formula	symmetry	system	functional	remark	transition level above valence band (0/-1) [eV]
Sn2ZrTiO6	R3m	Hf on Zr's site	ML-r²SCAN with HSE06 band edges	further charges may be stable	2.8
SiGeO4	C2	interstitial H	ML-r²SCAN with HSE06 band edges	further charges may be stable	4.7
rhombohedral bismuth indium selenide BiInSe3	R3m	fluorine on the selenium site	ML-r²SCAN+rVV10 with HSE06 band edges	further charges may be stable	1.2
Y2SiO5	P21/c	As on Si's site	ML-HSE06 hybrid DFT	further charges may be stable	3.9
SrYF5	C2/c	S on F's site	ML-r²SCAN with HSE06 band edges	further charges may be stable	4.5
monoclinic calcium vanadium oxide CaV2O6	C2/m	germanium on the vanadium site	ML-r²SCAN with HSE06 band edges	further charges may be stable	2.1
monoclinic LiGeSeS	P21	aluminum on the germanium site	ML-DD-RSH-CAM	further charges may be stable	1.1
rhombohedral zinc aluminum oxide ZnAl10O16	R3m	lithium on the zinc site	ML-r²SCAN with HSE06 band edges	further charges may be stable	1.3